Surrogate-model predictions

formula; symmetry; case; functional; remark; result
m-zirconium dioxide; -; vanadium interstitial neighboring carbon at the oxygen position; ML-predicted HSE06 hybrid DFT; shallow levels aren't counted; E(0/1−) - E_VBM 3.78 eV
rutile (TiO2); -; Ge on Ti's site next to interstitial C; estimated HSE06; -; reaction energy gain for Ge_Ti(0) + C_i(0) → Ge_Ti–C_i(0) 0.19 eV
β-Ga2O3; C2/m; interstitial F directly beside the Ge-on-Ga substitution; estimated HSE06; -; fixed-charge binding energy (q = +2) -0.43 eV
4H-SiC; -; F substituting Si and migrating via a Si vacancy, q = -1; ML-predicted r2SCAN; -; activation energy for migration 5.32 eV